Surrogate-model predictions

1. monoclinic HfO<sub>2</sub> (space group P2<sub>1</sub>/c), Hf-site Cu complexed with Hf-site In: ML-predicted HSE06 binding energy E<sub>b</sub> for neutral defects (positive = bound) 0.98 eV